Crystal & Space group & System & Theory & Remark & Result \\
\hline
Al0.9375Ga0.0625As0.5625P0.4375/AlP on GaAs(001) & - & - & ML-HSE06 with spin–orbit coupling & this method failed a lab check & band offset VBM(Al$_{0.9375}$Ga$_{0.0625}$As$_{0.5625}$P$_{0.4375}$) − VBM(AlP) 0.24 eV \\
tetragonal W$_{4}$Cu$_{3}$PtSi$_{16}$ & P4/mmm, no. 123 & - & ML-r²SCAN & - & bulk elastic modulus 181 GPa \\
trigonal KPt$_{2}$Se$_{3}$ & P$\bar{3}$m1, no. 164 & - & ML-HSE & - & ε$_{∞}$ 8.8 \\
YCuO3 & Pnma & (110) surface, from the bulk band edges & ML-r²SCAN & - & VBM depth below vacuum 6.52 eV \\
monoclinic Na$_{9}$HfTa$_{2}$Cl$_{3}$O$_{10}$ & Cm, no. 8 & - & ML-r2SCAN+rVV10 & without LO-TO splitting & top zone-centre optical mode 819 cm^-1 \\
SrIrO4 & P-1 & interstitial O, in the growth that favours it most & ML-r2SCAN with HSE06 band edges & further charges may be stable & defect formation enthalpy with the Fermi energy at midgap 1.71 eV \\
amorphous Al$_{0.54}$Y$_{0.36}$Hf$_{0.1}$O$_{1.55}$ & - & - & ML-r2SCAN+rVV10 & a learned potential made the glass & elastic modulus 130 GPa \\
rhombohedral Cd$_{4}$Te$_{3}$Se & R3m, no. 160 & In-for-Cd substitution & ML-r2SCAN+rVV10 with HSE06 band edges & further charges may be stable & donor level (+/0) above E$_{v}$ 1.21 eV \\
cubic AlAs (110)/rhombohedral Cs$_{2}$O (10$\bar{1}$4) interface & - & - & ML-r2SCAN+rVV10 with HSE06 band edges & - & band offset VBM(AlAs) − VBM(Cs$_{2}$O) -0.71 eV \\
monolayer α-In$_{2}$Se$_{3}$ (tetrahedral In down) in contact with Td-MoTe$_{2}$ & - & - & ML-r2SCAN+rVV10 & - & unrelaxed work of separation W$_{sep}$ 0.24 J m-2 \\
tetragonal InHf$_{2}$Ru$_{3}$ (001) surface & P4/mmm, no. 123 & - & ML-r²SCAN & - & WF 3.94 eV \\
orthorhombic Zr$_{2}$P & Cmmm, no. 65 & single P ↔ Zr site swap, charge: 0 & ML-r²SCAN & - & E$_{f}$ (close antisite pair) 4.86 eV \\